Within ML-HSE06, antisite S on the Mg sublattice (S_Mg) in MgGa4S7 (Pc) (remark: further charges may be stable) is found to have a transition level below conduction band (+1/0) of 2.71 eV.
N on Se's site in CaSe2 (Cc) was studied in ML-r2SCAN with HSE06 band edges (remark: further charges may be stable), where its transition level below conduction band (+1/0) equals 1.18 eV.
N on In's site in In2(CN2)3 (R-3c) was studied in ML-HSE06 (remark: further charges may be stable), where its transition level below conduction band (+1/0) equals 2.74 eV.
Within ML-r2SCAN with HSE06 band edges, Si on B's site in NaBH4 (P42/nmc) (remark: further charges may be stable) is found to have a transition level below conduction band (+1/0) of 2.30 eV.
I at the Se position (I_Se) in BaSe3 (P-421m) was studied in ML-HSE06 (remark: further charges may be stable), where its transition level below conduction band (+1/0) equals 0.91 eV.
Antisite Ac on the Ba sublattice (Ac_Ba) in Ac2BaO4 (Cmcm) was studied in ML-r2SCAN with HSE06 band edges (remark: further charges may be stable), where its transition level below conduction band (+1/0) equals 0.00 eV.
Within ML-r2SCAN with HSE06 band edges, P at the Si position (P_Si) in Ca2Si7O16 (P-4b2) (remark: further charges may be stable) is found to have a transition level below conduction band (+1/0) of 1.53 eV.
Within ML-HSE06, Mg at the Na position (Mg_Na) in Na3BO3 (R-3c) (remark: further charges may be stable) is found to have a transition level below conduction band (+1/0) of 0.21 eV.